Machine-learning estimates, not calculations

- Cu(001) deposited on CaWO4(001): estimated r2SCAN+rVV10 (remark: this method failed a lab check: a work of adhesion's change between two substrates) work of separation 0.63 J/m²
- Pb(001) deposited on Sn-terminated Ti2SnC(0001): estimated r2SCAN+rVV10 (remark: this method has passed no lab check, and failed one on pairs that react) work of separation 1.1 J/m²
- cubic Ta(110)/hexagonal La(0001) junction: estimated r2SCAN+rVV10 work of separation 2.83 J/m²
- cubic CdS(110)/cubic PbSe(110) junction: estimated r2SCAN+rVV10 work of separation 0.81 J/m²
- tetragonal Si3Ge(110) [diamond structure (100)]/tetragonal SrZnF4(001) junction: estimated r2SCAN+rVV10 work of separation 0.83 J/m²
- orthorhombic Ca3AsN(100)/cubic NaCl(110) junction: estimated r2SCAN+rVV10 work of separation 0.57 J/m²
- orthorhombic HfSi2(010)/tetragonal TaAs(001) junction: estimated r2SCAN+rVV10 work of separation 4.37 J/m²
- Cmcm YGe(111) on Fm-3m CaF2(110): estimated r2SCAN+rVV10 (remark: this method failed a lab check: work of separation) work of separation 0.83 J/m²